ML-r²SCAN predicts that Y$_3$AlO [I4/mmm] has a shear modulus of 42.3 GPa.